Surrogate-model predictions

The Cu_Al-Zr_Al pair in θ-Al2O3 was studied in ML-estimated HSE06, where its binding energy (positive if they attract) (Cu_Al(-1) + Zr_Al(+1) → Cu_Al–Zr_Al(0)) equals 0.73 eV.

A nearest-neighbor pair of a Na_i interstitial and N at a Si site in silicon was studied in ML-predicted HSE06, where its complex binding energy for total charge 0 equals 1.16 eV.

Within ML-estimated HSE06, the nearest-neighbour configuration of Cd on the Al sublattice and the Sb_Al substitutional defect in wurtzite AlN in P63mc is found to have an energy released by the reaction Cd_Al(-1) + Sb_Al(+2) → Cd_Al–Sb_Al(+1) of 1.07 eV.

Within ML-predicted HSE06, a Fe atom occupying a Ga site next to an extra, interstitial Co atom in beta-Ga2O3 in C2/m is found to have a binding energy when E_F lies at mid-gap of 0.11 eV.

Within estimated HSE06, the first-neighbour pair formed by the Mg-on-Zr substitution and the P_Zr substitutional defect in monoclinic ZrO2 is found to have a fixed-charge binding energy (q = +1) of 0.93 eV.

Within surrogate HSE06, Mo on Ga's site next to Sc on Ga's site in zinc-blende GaAs in F-43m is found to have a binding energy (positive if they attract) (Mo_Ga(+1) + Sc_Ga(0) → Mo_Ga–Sc_Ga(+1)) of 0.09 eV.

Within ML-estimated HSE06, the Sn_C-Ni_i complex in cubic diamond (C) is found to have a binding energy of the -1 complex of 1.01 eV.

Within estimated HSE06, Hf substituting for Si and a vacant N site on neighbouring sites in β-Si3N4 is found to have a neutral complex dissociation energy of 1.78 eV.

Within ML-predicted HSE06, Hf substituting for Ga as a nearest neighbour of a single Li atom replacing In in InGaZnO4 in P2/m (an ordered alloy) is found to have an equilibrium binding energy at the valence band's top of -0.03 eV.

Within ML-HSE06, a Na_i interstitial beside substitutional hafnium on the gallium sublattice in wurtzite GaN is found to have a binding energy, neutral complex from neutral partners of -0.38 eV.

The V_Hf-Fe_i complex in polar orthorhombic HfO2 was studied in estimated HSE06, where its energy lowering upon pairing, v_Hf(-4) + Fe_i(+3) → v_Hf–Fe_i(-1) equals 4.88 eV.

Within estimated HSE06, a complex of lutetium in place of one titanium atom and a V_Ti vacancy in rutile TiO2 is found to have a binding energy (Fermi level at the host's own trapped hole's level) of -0.03 eV.

Nb on B's site next to interstitial O in cubic BN was studied in surrogate HSE06, where its reaction energy gain for Nb_B(0) + O_i(-2) → Nb_B–O_i(-2) equals 2.12 eV.

Within ML-predicted HSE06, Al on Hf's site next to interstitial Fe in Hf0.5Zr0.5O2 in hafnia's polar orthorhombic form, with Hf and Zr in alternate (001) planes is found to have an energy released by the reaction Al_Hf(-1) + Fe_i(+1) → Al_Hf–Fe_i(0) of 0.9 eV.

Within ML-predicted HSE06, one Y atom in place of a host O atom with the P_O substitutional defect as its nearest neighbour in bixbyite Y2O3 is found to have a fixed-charge binding energy for P_O(+1) + Y_O(+5) → P_O–Y_O(+6) of 0.82 eV.

The Be_Ge-Mg_Ge pair in alpha-Ge was studied in ML-HSE06, where its binding energy of the complex formed via Be_Ge(-2) + Mg_Ge(-2) + h⁺ → Be_Ge–Mg_Ge(-3) equals -0.71 eV.